ML estimates (not calculations)

non-crystalline Nb0.94Ti0.06O2.47 was studied in ML-r²SCAN (remark: a learned potential made the glass), where its ε(0) equals 25.0.
non-crystalline Se38Ta31Te31 was studied in ML-r²SCAN (remark: a learned potential made the glass), where its ε(0) equals 18.5.
Within ML-r²SCAN, non-crystalline Sb18Se65Si17 (remark: a learned potential made the glass) is found to have an ε(0) of 12.0.
Within ML-r²SCAN, non-crystalline Si0.83Al0.07B0.07Ti0.03O1.93 (remark: a learned potential made the glass) is found to have an ε(0) of 3.98.
non-crystalline Sn0.79Zr0.15Zn0.06O1.94 was studied in ML-r²SCAN (remark: a learned potential made the glass), where its ε(0) equals 15.6.
Within ML-r²SCAN, non-crystalline Bi0.76Al0.24OxNy (N/(N+O) = 0.33) (remark: a learned potential made the glass) is found to have an ε(0) of 23.5.
Within ML-r²SCAN, non-crystalline Si0.64Zr0.2Ti0.16O2 (remark: a learned potential made the glass) is found to have an ε(0) of 7.25.
non-crystalline Si0.83Al0.17OxNy (N/(N+O) = 0.2) was studied in ML-r²SCAN (remark: a learned potential made the glass), where its ε(0) equals 5.20.
Within ML-r²SCAN, non-crystalline Al0.5Si0.3Ca0.2O1.55 (remark: a learned potential made the glass) is found to have an ε(0) of 7.6.
non-crystalline Ge0.4Te0.35B0.25O1.875 was studied in ML-r²SCAN (remark: a learned potential made the glass), where its ε(0) equals 9.9.
non-crystalline Sc0.59Si0.3Al0.11O1.65 was studied in ML-r²SCAN (remark: a learned potential made the glass), where its ε(0) equals 12.3.
Within ML-r²SCAN, non-crystalline As32Ge23Sb45 (remark: a learned potential made the glass) is found to have an ε(0) of 29.5.
Within ML-r²SCAN, non-crystalline Hf0.59Zr0.18Ta0.15Pb0.08O1.995 (remark: a learned potential made the glass) is found to have an ε(0) of 20.5.
non-crystalline Si0.64Al0.36OxNy (N/(N+O) = 0.43) was studied in ML-r²SCAN (remark: a learned potential made the glass), where its ε(0) equals 7.43.
Within ML-r²SCAN, amorphous Ge43Sn26Zr22Ga9 oxide (remark: a learned potential made the glass) is found to have an ε(0) of 12.3.
Within ML-r²SCAN, non-crystalline Ta0.42La0.38Si0.2O2.02 (remark: a learned potential made the glass) is found to have an ε(0) of 17.1.
Within ML-r²SCAN, amorphous In43Sn35Ba22 oxide (remark: a learned potential made the glass) is found to have an ε(0) of 14.6.
amorphous Hf74La14Al12 oxynitride with 32% N was studied in ML-r²SCAN (remark: a learned potential made the glass), where its ε(0) equals 21.9.
Within ML-r²SCAN, non-crystalline Ti0.49Si0.31Nb0.2O2.1 (remark: a learned potential made the glass) is found to have an ε(0) of 14.7.
Within ML-r²SCAN, non-crystalline Zr0.38Hf0.34Y0.2Ti0.08O1.9 (remark: a learned potential made the glass) is found to have an ε(0) of 21.5.
Within ML-r²SCAN, non-crystalline In0.49Sn0.19Hf0.17Zn0.15O1.605 (remark: a learned potential made the glass) is found to have an ε(0) of 16.5.
Within ML-r²SCAN, non-crystalline Hf0.84B0.12Y0.04O1.92 (remark: a learned potential made the glass) is found to have an ε(0) of 17.5.
non-crystalline Ge19S16Se65 was studied in ML-r²SCAN (remark: a learned potential made the glass), where its ε(0) equals 7.10.
non-crystalline Te0.77Sc0.13Zn0.1O1.835 was studied in ML-r²SCAN (remark: a learned potential made the glass), where its ε(0) equals 19.3.